At the ML-r²SCAN+rVV10 with HSE06 band edges level, a film of K(110) on rock salt-structured KCl(110) shows an n-type Schottky barrier height of 0.91 eV.
According to ML-r²SCAN+rVV10 with HSE06 band edges, a film of Ga(010) on Zr-ended orthorhombic perovskite-structured SrZrO₃(101) has an n-type Schottky barrier height of 1.84 eV.
According to ML-r²SCAN+rVV10 with HSE06 band edges, a film of La(111) on zircon-structured YVO₄(100) has an n-type Schottky barrier height of 0.24 eV.
At the ML-r²SCAN+rVV10 with HSE06 band edges level, Pt3Sn(111) on Ta2O5(111) (B-type pentoxide structure) shows an n-type Schottky barrier height of 1.54 eV.
According to ML-r²SCAN+rVV10 with HSE06 band edges, a film of Nb(110) on β-YF3-structured YF₃(010) has an n-type Schottky barrier height of 3.25 eV.
At the ML-r²SCAN+rVV10 with HSE06 band edges level, a film of Cd(0001) on SiO₂(100) (rutile type) shows an n-type Schottky barrier height of 1.68 eV.
According to ML-r²SCAN+rVV10 with HSE06 band edges, a film of Au(001) on ilmenite-structured MgTiO₃(101̄4) has an n-type Schottky barrier height of 1.67 eV.
According to ML-r²SCAN+rVV10 with HSE06 band edges, a film of Au(001) on rock salt-structured CaO(001) has an n-type Schottky barrier height of 3.43 eV.
According to ML-r²SCAN+rVV10 with HSE06 band edges, a film of In(101) on litharge-structured PbO(001) has an n-type Schottky barrier height of 0.74 eV.
According to ML-r²SCAN+rVV10 with HSE06 band edges, a film of Cu(001) on scheelite-structured HfGeO₄(112) has an n-type Schottky barrier height of 2.85 eV.
According to ML-r²SCAN+rVV10 with HSE06 band edges, a film of Ru(0001) on orthorhombic perovskite-structured CaTiO₃(100) has an n-type Schottky barrier height of 0.27 eV.
At the ML-r²SCAN+rVV10 with HSE06 band edges level, a film of W(110) on K2NiF4-structured Sr₂TiO₄(001) shows an n-type Schottky barrier height of -0.19 eV.
According to ML-r²SCAN+rVV10 with HSE06 band edges, a film of Cd(0001) on ZrO₂(111) (baddeleyite type) has an n-type Schottky barrier height of 0.98 eV.
According to ML-r²SCAN+rVV10 with HSE06 band edges, a film of Cu₃Au(111) on orthorhombic perovskite-structured LaScO₃(100) has an n-type Schottky barrier height of 2.62 eV.
According to ML-r²SCAN+rVV10 with HSE06 band edges, Cr(110) on LiF(110) (rock salt structure) has an n-type Schottky barrier height of 5.23 eV.
At the ML-r²SCAN+rVV10 with HSE06 band edges level, a film of TiAl(101) on wolframite-structured ZnWO₄(010) shows an n-type Schottky barrier height of 0.35 eV.